Crystal & Method & Remark & Ideal work of separation [J/m²] \\
\hline
CdO(100)/GeS2(001) interface & ML-r2SCAN+rVV10 & this method failed a lab check & 0.30 \\
RbIO3(11-20)/Ti2AlN(10-10) interface & ML-r2SCAN+rVV10 & this method failed a lab check & 2.54 \\